Task: estimate the ML-r2SCAN meta-GGA result for Bi2ScYO6 in No. 146.
Answer: εs 31.4

Q: What does ML-r²SCAN and r²SCAN+rVV10 give for CaCd4Se5 in No. 82?
A: The εs is 8.8.

Q: What does ML-r2SCAN meta-GGA give for Al2GeS in No. 91?
A: The εs is 12.8.

Q: What does ML-r2SCAN meta-GGA give for La2Nb2O7Cl2 in No. 148?
A: The εs is 28.0.

Q: What does ML-r2SCAN meta-GGA give for Cd3(BO3)2 in Pnnm?
A: The εs is 9.6.

Q: What does ML-r²SCAN and r²SCAN+rVV10 give for Ta2VN5 in Cmcm?
A: The εs is 48.2.

Task: estimate the ML-r²SCANh result for Sr2SiSe4 in No. 4.
Answer: εs 12.0

Q: What does ML-r2SCAN meta-GGA give for Sr2InNbO6 in Fm-3m?
A: The εs is 39.4.

Q: What does ML-r²SCAN+U and HSE06 give for RuNb2NpO6 in No. 174?
A: The εs is 21.4.

Q: What does ML-r2SCAN meta-GGA give for BaMg2H6 in Pm?
A: The εs is 12.1.

Task: estimate the ML-HSE06+D3 result for Zn2OS in No. 160.
Answer: εs 9.0

Task: estimate the ML-r2SCAN meta-GGA result for Ca5Te3O14 in No. 64.
Answer: εs 17.6

Q: What does ML-r²SCAN+rVV10 and PBEsol+U give for RbFe2Te3 in No. 63?
A: The εs is 14.3.

Task: estimate the ML-r2SCAN meta-GGA result for NaAl3N6 in No. 86.
Answer: εs 8.5

Task: estimate the ML-r2SCAN meta-GGA result for LaAu3Sc4O12 in No. 204.
Answer: εs 18.8

Q: What does ML-r²SCAN and r²SCAN+rVV10 give for NaGaI4 in Pnma?
A: The εs is 6.44.

Q: What does ML-HSE06 hybrid DFT give for ZnGaON in No. 160?
A: The εs is 9.2.

Q: What does ML-r²SCAN+U and HSE06 give for InCrO3 in Pnma?
A: The εs is 23.8.

Task: estimate the ML-r2SCAN meta-GGA result for Li2CdSiO4 in No. 31.
Answer: εs 7.1

Task: estimate the ML-r2SCAN meta-GGA result for AgCuPu2O8 in No. 2.
Answer: εs 16.5

Q: What does ML-r²SCAN and r²SCAN+rVV10 give for H9C4NO3 in No. 123?
A: The εs is 4.08.

Task: estimate the ML-r2SCAN meta-GGA result for Ac2Ti2O7 in P21/c.
Answer: εs 17.3

Q: What does ML-r2SCAN meta-GGA give for BeMg3(CO3)4 in No. 148?
A: The εs is 6.8.

Q: What does ML-r²SCAN and r²SCAN+rVV10 give for BaPa2As2I12F10 in No. 7?
A: The εs is 9.0.

Task: estimate the ML-r2SCAN meta-GGA result for Ba3Sb2O8 in No. 166.
Answer: εs 19.8

Q: What does ML-r²SCAN and r²SCAN+rVV10 give for Ba4Te2SeO in No. 10?
A: The εs is 15.2.

Task: estimate the ML-r²SCAN and r²SCAN+rVV10 result for NaCSO3F3 in No. 148.
Answer: εs 3.62

Q: What does ML-r2SCAN meta-GGA give for BaSiP2 in No. 122?
A: The εs is 16.6.

Task: estimate the ML-r²SCANh result for gallium ferrite (FeGaO3) in No. 167.
Answer: εs 19.8

Task: estimate the ML-r²SCAN+U+rVV10 and HSE06 result for KCdCrF6 in No. 163.
Answer: εs 5.29

Task: estimate the ML-r²SCAN and r²SCAN+rVV10 result for Ca2Be3Se5 in No. 194.
Answer: εs 9.9

Q: What does ML-r²SCAN and HSE06 give for Ba2MgIrO6 in No. 225?
A: The εs is 18.4.